Surrogate-model predictions

ML-r2SCAN+rVV10 gives Pna21 ZnSiN2(100) on I41/amd TbVO4(110) a work of separation of 1.37 J/m².
ML-r2SCAN+rVV10 gives BaPd(010) on top of Sr(10-10) a work of separation of 0.67 J/m².
ML-r2SCAN+rVV10 predicts that Ge(111) on top of RbYS2(11-20) has a work of separation of 0.99 J/m².
ML-r2SCAN+rVV10 gives cubic TaN(100) on top of Sc3InN(100) a work of separation of 4.17 J/m².
ML-r2SCAN+rVV10 gives Ti5Al2C3(0001) on top of rhombohedral Al2O3(01-12) (remark: this method failed a lab check: work of separation) a work of separation of 2.51 J/m².
ML-r2SCAN+rVV10 gives Al3Sc(111) on B-terminated ReB2(0001) (rhenium diboride structure) (remark: this method has passed no lab check, and failed one on pairs that react) a work of separation of 2.51 J/m².
ML-r2SCAN+rVV10 gives CoSi2(111) on top of Pt3Si(11-1) a work of separation of 3.26 J/m².
ML-r2SCAN+rVV10 gives Hf5Ge3(10-11) on top of Au(110) a work of separation of 3.74 J/m².
ML-r2SCAN+rVV10 predicts that LuRh2(100) on top of NbGa3(001) has a work of separation of 3.94 J/m².
ML-r2SCAN+rVV10 predicts that NbPd3(112) on top of Ta5Si3(101) has a work of separation of 4.2 J/m².
ML-r2SCAN+rVV10 gives Nd(0001) on top of Ir(111) a work of separation of 4.31 J/m².
ML-r2SCAN+rVV10 predicts that La4Ti3O12(10-14) on top of ZrSe3(001) has a work of separation of 0.37 J/m².